Predictions of a model fitted to DFT for real and hypothetical materials (not calculations).

monolayer PbI2 in contact with Co(0001) was studied in ML-r²SCAN+rVV10, where its unrelaxed separation energy per unit area equals 0.59 J m⁻².
monolayer MoSSe (S side down) in contact with NbN(100) was studied in ML-r²SCAN+rVV10, where its unrelaxed separation energy per unit area equals 1.33 J m⁻².
Within ML-r²SCAN+rVV10, monolayer Sb2Te3 on MoSi2(110) is found to have an unrelaxed separation energy per unit area of 1.23 J m⁻².
monolayer ZrS2 on Hf(0001) was studied in ML-r²SCAN+rVV10, where its unrelaxed separation energy per unit area equals 3.24 J m⁻².
Within ML-r²SCAN+rVV10, monolayer BiOI in contact with graphite is found to have an unrelaxed separation energy per unit area of 0.26 J m⁻².
monolayer SnO in contact with IrO2(110) was studied in ML-r²SCAN+rVV10, where its unrelaxed separation energy per unit area equals 2.11 J m⁻².
Within ML-r²SCAN+rVV10, monolayer MoSi2N4 on Al(110) is found to have an unrelaxed separation energy per unit area of 0.28 J m⁻².
monolayer HfSe2 in contact with Co(0001) was studied in ML-r²SCAN+rVV10, where its unrelaxed separation energy per unit area equals 1.03 J m⁻².